BeFeCu4Si6Sn6 (space group P1, triclinic) by ML-r2SCAN -> vl 5.04 km s⁻¹
Mn3Si4 (space group R32) by ML-r2SCAN -> saturation magnetization 0.634 T